Rough figures, taken from calculations and perturbed at random

* HfO2 in Pca21, La on Hf's site next to Sc on Hf's site: approximate HSE06 (remark: the host may rearrange around La_Hf–Sc_Hf(0)) binding energy for neutral pair from neutral constituents (positive = bound) 1.33 eV
* sapphire (aluminum oxide), Ga on the Al site paired with Zn on the Al site: approximate HSE06 (+/0) CTL above the VBM 0.19 eV